Estimates from a network trained on simulations for known or invented materials (not simulated directly):

Task: estimate the ML-r²SCAN result for amorphous In39Mg1.2O59.8 (remark: a learned potential made the glass).
Answer: ε(0) 15.9

Task: estimate the ML-r²SCAN result for amorphous Si87Al8B5 oxide (remark: a learned potential made the glass).
Answer: ε(0) 3.89

Task: estimate the ML-r²SCAN result for amorphous NiBNH (atomic ratio Ni:B:N:H = 25:28:23:24, density 2.721 g/cm³) (remark: a learned potential made the glass).
Answer: ε(0) 11.5

Task: estimate the ML-r²SCAN result for amorphous SiN0.099 (density 2.424 g/cm³) (remark: a learned potential made the glass).
Answer: ε(0) 17.3

Q: What does ML-r²SCAN give for amorphous Ti13.4La13Zr5.4Sc4.3O63.8 (remark: a learned potential made the glass)?
A: The ε(0) is 24.5.

Q: What does ML-r²SCAN give for amorphous La41.6O50.2N8.2 (remark: a learned potential made the glass)?
A: The ε(0) is 27.2.

Q: What does ML-r²SCAN give for amorphous Nb70Hf20Lu10 oxide (remark: a learned potential made the glass)?
A: The ε(0) is 20.3.

Task: estimate the ML-r²SCAN result for amorphous Ge25Se66Te9 (remark: a learned potential made the glass).
Answer: ε(0) 8.9

Q: What does ML-r²SCAN give for amorphous GeAsTeSe (atomic ratio Ge:As:Te:Se = 27:12:40:21) (remark: a learned potential made the glass)?
A: The ε(0) is 17.8.

Q: What does ML-r²SCAN give for amorphous La15.6Ba13.9Zr11.4Sc1.3O49.8N8.1 (remark: a learned potential made the glass)?
A: The ε(0) is 20.9.

Q: What does ML-r²SCAN give for amorphous Ga37.1Y5.5O44.2N13.2 (remark: a learned potential made the glass)?
A: The ε(0) is 13.2.

Task: estimate the ML-r²SCAN result for amorphous GeTeSe (atomic ratio Ge:Te:Se = 23:64:13) (remark: a learned potential made the glass).
Answer: ε(0) 23.4

Task: estimate the ML-r²SCAN result for amorphous Hf19.7Zr9.1Mg5.8Si1.8O56.6N7 (remark: a learned potential made the glass).
Answer: ε(0) 19.8

Task: estimate the ML-r²SCAN result for amorphous B62H20Ca18 at 2.270 g/cm³ (remark: a learned potential made the glass).
Answer: ε(0) 13.4

Q: What does ML-r²SCAN give for amorphous InGeSeS (atomic ratio In:Ge:Se:S = 14:61:12:13) (remark: a learned potential made the glass)?
A: The ε(0) is 25.7.

Q: What does ML-r²SCAN give for amorphous LaSiTeSe (atomic ratio La:Si:Te:Se = 21:22:32:25) (remark: a learned potential made the glass)?
A: The ε(0) is 16.3.